Estimates only: a machine-learned model predicted what each named method would give, and no value below is a calculation or measurement. Some random noise has been added.

For the relaxed separation energy per unit area of B-ended ScB₂(112̄1) covered first with sulfur at 1.17 monolayer coverage and then with Sn(100) (remark: this method has passed no lab check, and failed one on pairs that react), surrogate r2SCAN+rVV10 yields 0.7 J m⁻².
[surrogate r2SCAN] The work of separation (relaxed, with the impurity staying on whichever surface gives the lower energy) for an overlayer of Ni(001) on baddeleyite-type HfO₂(001) with an amount of titanium equivalent to 0.56 ML at the buried interface (remark: not checked against measurements) is 2.7 J m⁻².
Based on surrogate r2SCAN+rVV10, the relaxed work of separation (impurity left on the energetically preferred surface) for Pd(111)/VB(111) with zirconium at an areal density of 2.9 nm^-2 between film and substrate (remark: this method has passed no lab check, and failed one on pairs that react) is estimated at about 3.7 J m⁻².
The predicted separation energy per unit area (after relaxation, impurity kept on the side that minimizes the energy) for a film of Rh(111) on Pt-ended PtCoO₂(0001) with 12.5 atoms of fluorine per square nanometre at the interface (remark: not checked against measurements), using surrogate r2SCAN, is 2.2 J m⁻².
Result for an interface holding 0.17 ML of oxygen between Ag(111) and Ta-ended TaB₂(0001) (remark: not checked against measurements), surrogate r2SCAN level, impurity-modified work of separation: about 1.9 J m⁻².
Entry for Ag(111)/B-ended TiB₂(0001) with 3.6 oxygen atoms per square nanometre between film and substrate (remark: not checked against measurements): surrogate r2SCAN relaxed work of separation = about 1.4 J m⁻².
System: Os(0001) deposited over 7.9 atoms of phosphorus per square nanometre on Nb₂O₅(111) (remark: this method failed a lab check: a work of adhesion's change between two substrates); functional: surrogate r2SCAN+rVV10; work of separation (relaxed separated slabs minus the joined interface, per unit area, with the impurity on its preferred side): about 0.6 J m⁻².
The surrogate r2SCAN+rVV10 result for the film-substrate work of separation (including relaxation, with the impurity remaining on the surface where it is more stable) of the Pd(001)/MoC(101̄0) boundary decorated with 6.8e14 atoms/cm² of nitrogen (remark: this method has passed no lab check, and failed one on pairs that react) is 3.0 J m⁻².
Within the surrogate r2SCAN approximation, the relaxed interfacial work of separation for Re(0001) on YVO₄(100) with chromium at 3.4 atoms per nm² trapped beneath the film (remark: not checked against measurements) takes the value 1.0 J m⁻².
The relaxed work of separation obtained with surrogate r2SCAN for BiOCl(001) covered first with nitrogen impurities at 7.3e14 cm⁻² and then with Ru(0001) (remark: not checked against measurements) is 0.1 J m⁻².
The relaxed work of separation that surrogate r2SCAN+rVV10 assigns to V₂C(111) covered first with chlorine at 9.0 atoms per nm² and then with NiAl(110) (remark: this method has passed no lab check, and failed one on pairs that react) is 0.46 J m⁻².
This section concerns a film of Ag(111) on tetragonal zirconia-type ZrO₂(001) with chromium at 12.4 atoms per nm² at the interface (remark: this method failed a lab check: a work of adhesion's change between two substrates), whose relaxed separation work in surrogate r2SCAN+rVV10 is 1.8 J m⁻².
